Surrogate-model predictions

Q: What does ML-predicted r2SCAN+rVV10 give for Pm-3m ScRh3(100) on Fm-3m K2Te(110) (remark: this method failed a lab check: work of separation)?
A: The W_sep is 1.3 J m⁻².

Q: What does ML-predicted r2SCAN+rVV10 give for Fm-3m Pt(100) on P4/nmm BiOI(001) (remark: this method failed a lab check: work of separation)?
A: The W_sep is 0.9 J m⁻².

Task: estimate the ML-predicted r2SCAN+rVV10 result for Fm-3m Co2MnGa(100) on Fm-3m Co2MnSi(111).
Answer: W_sep 4.8 J m⁻²

Q: What does ML-predicted r2SCAN+rVV10 give for a ZrGe(001) [Pnma]/PtGe(001) [Pnma] junction?
A: The W_sep is 2.1 J m⁻².

Task: estimate the ML-predicted r2SCAN+rVV10 result for a FeNi3(110) [Pm-3m]/Co(110) [Fm-3m] junction.
Answer: W_sep 6.4 J m⁻²

Task: estimate the ML-predicted r2SCAN+rVV10 result for a V(110) [Im-3m]/AgGaSe2(103) [I-42d] junction (remark: this method failed a lab check: work of separation).
Answer: W_sep 2.9 J m⁻²

Q: What does ML-predicted r2SCAN+rVV10 give for a PtSe2(0001) [P-3m1]/Sb2Te(0001) [P-3m1] junction?
A: The W_sep is 0.3 J m⁻².

Task: estimate the ML-predicted r2SCAN+rVV10 result for Pnma MoGe2(001) on F-43m InAs(110) (remark: this method failed a lab check: work of separation).
Answer: W_sep 1.9 J m⁻²

Task: estimate the ML-predicted r2SCAN+rVV10 result for a BaWO4(001) [I4_1/a]/TiCoSb(110) [F-43m] junction.
Answer: W_sep 0.8 J m⁻²

Q: What does ML-predicted r2SCAN+rVV10 give for Fm-3m Rb2TeCl6(111) on R-3m SnSb2Te4(0001)?
A: The W_sep is 0.2 J m⁻².

Q: What does ML-predicted r2SCAN+rVV10 give for a Mg(10-10) [P6_3/mmc]/K3Sb(0001) [P6_3/mmc] junction (remark: this method failed a lab check: work of separation)?
A: The W_sep is 0.6 J m⁻².

Q: What does ML-predicted r2SCAN+rVV10 give for an YPd3(110) [Pm-3m]/PdGa(110) [P2_13] junction?
A: The W_sep is 3.5 J m⁻².

Task: estimate the ML-predicted r2SCAN+rVV10 result for a NbIr(100) [P4/mmm]/Bi2O2Se(103) [I4/mmm] junction (remark: this method failed a lab check: work of separation).
Answer: W_sep 2.7 J m⁻²

Task: estimate the ML-predicted r2SCAN+rVV10 result for P63/mmc Re(0001) on P-62m Pd2Si(11-21).
Answer: W_sep 4.2 J m⁻²

Task: estimate the ML-predicted r2SCAN+rVV10 result for a PtSe2(0001) [P-3m1]/FeNi3(111) [Pm-3m] junction.
Answer: W_sep 1.8 J m⁻²

Task: estimate the ML-predicted r2SCAN+rVV10 result for an YZn(111) [Pm-3m]/Cu3Au(100) [Pm-3m] junction.
Answer: W_sep 3.3 J m⁻²

Task: estimate the ML-predicted r2SCAN+rVV10 result for Fm-3m Co2MnGa(100) on Pnnm CrB4(101).
Answer: W_sep 4.7 J m⁻²

Task: estimate the ML-predicted r2SCAN+rVV10 result for the interface between Pt3Sn(111) and Nb2O5(110) (B-type pentoxide type) (remark: this method failed a lab check: a work of adhesion's change between two substrates).
Answer: W_sep 0.9 J m⁻²

Q: What does ML-predicted r2SCAN+rVV10 give for P4/mmm MnPd(110) on Pbcn W2C(010)?
A: The W_sep is 3.9 J m⁻².

Task: estimate the ML-predicted r2SCAN+rVV10 result for P63/mmc LaSeF(0001) on Pnma BaCu2Se2(101).
Answer: W_sep 1.1 J m⁻²

Task: estimate the ML-predicted r2SCAN+rVV10 result for a PtSn2(111) [Fm-3m]/ThN(111) [Fm-3m] junction.
Answer: W_sep 2.5 J m⁻²

Task: estimate the ML-predicted r2SCAN+rVV10 result for a Nb2Se3(10-1) [P2_1/m]/Ge(111) [Fd-3m] junction (remark: this method failed a lab check: work of separation).
Answer: W_sep 0.9 J m⁻²

Task: estimate the ML-predicted r2SCAN+rVV10 result for C2/m CuNbO3(110) on R-3m TlSbTe2(10-14).
Answer: W_sep 0.6 J m⁻²

Task: estimate the ML-predicted r2SCAN+rVV10 result for a Mo(110) [Im-3m]/LiGa(100) [Fd-3m] junction.
Answer: W_sep 2.9 J m⁻²

Q: What does ML-predicted r2SCAN+rVV10 give for a LaGa2(0001) [P6/mmm]/HfO2(100) [P4_2/nmc] junction (remark: this method failed a lab check: work of separation)?
A: The W_sep is 1.8 J m⁻².

Task: estimate the ML-predicted r2SCAN+rVV10 result for Sc(0001) on AlPO4(10−12) (berlinite structure) (remark: this method failed a lab check: a work of adhesion's change between two substrates).
Answer: W_sep 2.1 J m⁻²

Task: estimate the ML-predicted r2SCAN+rVV10 result for P6/mmm ThNi2(10-10) on R-3 Mo3Te4(11-20).
Answer: W_sep 1.9 J m⁻²

Q: What does ML-predicted r2SCAN+rVV10 give for the interface between CuPd(110) and La2O3(0001) (A-type sesquioxide type) (remark: this method failed a lab check: a work of adhesion's change between two substrates)?
A: The W_sep is 1.1 J m⁻².

Q: What does ML-predicted r2SCAN+rVV10 give for the interface between Sn(100) and MgWO4(010) (wolframite type) (remark: this method failed a lab check: a work of adhesion's change between two substrates)?
A: The W_sep is 0.4 J m⁻².

Q: What does ML-predicted r2SCAN+rVV10 give for a Ta3B2(110) [P4/mbm]/TaO2(100) [P4_2/mnm] junction?
A: The W_sep is 2.9 J m⁻².

Q: What does ML-predicted r2SCAN+rVV10 give for Fd-3m YNi2(110) on I-43d Y2C3(110)?
A: The W_sep is 2.8 J m⁻².

Q: What does ML-predicted r2SCAN+rVV10 give for an YAg(110) [Pm-3m]/RbHoS2(10-14) [R-3m] junction (remark: this method failed a lab check: work of separation)?
A: The W_sep is 1.2 J m⁻².